Task: estimate the ML-r²SCAN with HSE06's shift result for amorphous La68Ba23Hf9 oxide (remark: a learned potential made the glass; this method failed a lab check).
Answer: estimated Tauc gap 4.71 eV

Q: What does ML-r²SCAN with HSE06's shift give for La-Ta-Hf-Si-O glass (cation ratio La:Ta:Hf:Si = 37:36:14:13) (remark: a learned potential made the glass; this method failed a lab check)?
A: The estimated Tauc gap is 5.14 eV.

Task: estimate the ML-r²SCAN with HSE06's shift result for Hf-Al-Ta-O glass (cation ratio Hf:Al:Ta = 56:33:11) (remark: a learned potential made the glass; this method failed a lab check).
Answer: estimated Tauc gap 5.15 eV

Q: What does ML-r²SCAN with HSE06's shift give for amorphous C53Co47 oxide (remark: a learned potential made the glass; this method failed a lab check)?
A: The estimated Tauc gap is 4.23 eV.

Task: estimate the ML-r²SCAN with HSE06's shift result for amorphous Ta37Ca33Si16Ge14 oxide (remark: a learned potential made the glass; this method failed a lab check).
Answer: estimated Tauc gap 5.16 eV

Q: What does ML-r²SCAN with HSE06's shift give for Ti-Nb-Al-Ge-O glass (cation ratio Ti:Nb:Al:Ge = 47:26:16:11) (remark: a learned potential made the glass; this method failed a lab check)?
A: The estimated Tauc gap is 4.16 eV.

Task: estimate the ML-r²SCAN with HSE06's shift result for aluminum-antimony-tellurium glass (34 at.% Al, 36 at.% Sb and 30 at.% Te) (remark: a learned potential made the glass; this method failed a lab check).
Answer: estimated Tauc gap 0.88 eV

Q: What does ML-r²SCAN with HSE06's shift give for Si-Ca-Zr-O glass (cation ratio Si:Ca:Zr = 59:27:14) (remark: a learned potential made the glass; this method failed a lab check)?
A: The estimated Tauc gap is 5.89 eV.

Q: What does ML-r²SCAN with HSE06's shift give for germanium-tellurium-sulfur glass (32 at.% Ge, 16 at.% Te and 52 at.% S) (remark: a learned potential made the glass; this method failed a lab check)?
A: The estimated Tauc gap is 1.41 eV.

Q: What does ML-r²SCAN with HSE06's shift give for Si-La-Al-O glass (cation ratio Si:La:Al = 48:34:18) (remark: a learned potential made the glass; this method failed a lab check)?
A: The estimated Tauc gap is 6.45 eV.

Task: estimate the ML-r²SCAN with HSE06's shift result for zirconium-arsenic-selenium glass (21 at.% Zr, 25 at.% As and 54 at.% Se) (remark: a learned potential made the glass; this method failed a lab check).
Answer: estimated Tauc gap 1.56 eV

Q: What does ML-r²SCAN with HSE06's shift give for amorphous W47Zr40Al8Fe5 oxide (remark: a learned potential made the glass; this method failed a lab check)?
A: The estimated Tauc gap is 4.17 eV.